Machine-learning estimates, not calculations

[ML-predicted HSE] 4H-CSi, substitutional F on the C site complexed with substitutional Bi on the Si site (remark: shallow levels aren't counted): transition level ε(+2/0) measured from the VBM = 1.84 eV
[estimated HSE] baddeleyite-type HfO2, interstitial Mn atom complexed with substitutional Na on the Hf site (remark: shallow levels aren't counted): transition level ε(−3/−4) measured from the VBM = 5.33 eV